# Properties predicted by machine learning

ML-r2SCAN+rVV10 predicts that Ga2ZrF6 (C2/m) has a volume of 17.2 Å³ per atom.
ML-DFT-r2SCAN predicts that Ba3Cu4Au4 (Pccn) has a volume of 24.1 Å³ per atom.